K2Lu6Zn3TeS12 has an ML-estimated bandgap that is 2.6 eV.
Worth remembering: potassium hexafluorostannate(IV) (K2SnF6) has an ML-estimated formation energy of -2.96 eV atom⁻¹.